Estimates, from a fitted model

Columns: ML-estimated band gap [eV]; ML-estimated volume per atom V₀ [Å³]; ML-estimated point of fusion [K]
BaSrCO3F2 = 6.3 14.2 1300
TiSe1.92S0.08 = 0.08 22 1400
YSbS2O = 1.3 21 1300
Cu2ZnGe0.95Sn0.05Se4 (I-4) = 1.3 22 1100
Ca0.1Ba0.9HgSe2 (Pmc2_1) = 1.6 30 1200
KAsS2 = 2.2 28 690
CsPbI1.49Br1.51 (Pnma) = 2.1 42 750
Tm0.6Mo0.4S2 = 1.4 22 1600
FeS3Sc = 1.0 19.2 1400
Ti2Fe2O7 = 2.0 10.6 1800
Ir6Tl32S21 = 0.9 25 840
CaY2O4 (Pnma) = 5.7 13.9 2400
NaTm3SnS7 = 2.3 21 1500
As2PtO7 = 2.4 11.9 1200
Hg2CuSe3 (Pnma) = 0.61 25 930
Ti3N4 (titanium(IV) nitride) = 0.9 9.6 2200
K3P3Ga2S12 = 3.1 25 890
O0.95Sb0.05 = 2.8 15.0 300
Ag5P(S2F)2 = 2.6 18.9 850
K0.8Rb1.2Se (Fm-3m) = 2.2 40 1000
Cd0.97Al0.03O = 2.6 13.1 1600
Sn0.95Ca0.05O2 (P4_2/mnm) = 3.9 11.9 2200
Ag0.9Na0.1AlSiSe4 = 2.9 24 1100
Ba5Br6O4Si = 5.1 27 1300